Surrogate-model predictions

Within estimated r2SCAN, Ru migration by the interstitial mechanism in GaN (space group P63mc) (wurtzite, charge +3) is found to have a migration barrier of 1.92 eV.
Within surrogate r2SCAN, migration of the Zn_Si–V_Si pair in 3C-SiC (space group F-43m) (singly negative) is found to have a migration barrier of 4.06 eV.
Fe migration by the interstitial mechanism in ZnO (space group P63mc) (wurtzite, charge +1) was studied in ML-HSE06, where its migration barrier equals 0.52 eV.
Within ML-HSE06, migration of the La_Mg–V_Mg pair in rock-salt MgO (space group Fm-3m) (singly negative) is found to have a migration barrier of 2.96 eV.
Interstitial bromine diffusion in zircon-type ZrSiO4 (space group I4_1/amd) (singly positive) was studied in surrogate HSE06, where its migration barrier equals 0.29 eV.
Within ML-estimated r2SCAN, interstitial nickel diffusion in zinc-blende BAs (space group F-43m) (doubly positive) is found to have a migration barrier of 1.61 eV.
Ti migration by the interstitial mechanism in WSe2 (space group P63/mmc) (bulk 2H, charge +1) was studied in ML-r2SCAN, where its migration barrier equals 1.56 eV.
Interstitial oxygen diffusion in bulk 2H-MoS2 (space group P6_3/mmc) (doubly negative) was studied in ML-estimated r2SCAN, where its migration barrier equals 1.54 eV.
Within ML-estimated HSE06, Co migration by the interstitial mechanism in ZrO2 (space group P21/c) (monoclinic, charge +3) is found to have a migration barrier of 3.43 eV.
Within ML-estimated r2SCAN, Cr migration by the interstitial mechanism in HfO2 (space group Pca21) (polar orthorhombic, charge +1) is found to have a migration barrier of 2.68 eV.
Within surrogate r2SCAN, interstitial aluminum diffusion in diamond-cubic Si (space group Fd-3m) (triply positive) is found to have a migration barrier of 1.09 eV.
Within estimated r2SCAN, Hf migration by the interstitial mechanism in ZnTe (space group F-43m) (zinc-blende, charge 0) is found to have a migration barrier of 1.44 eV.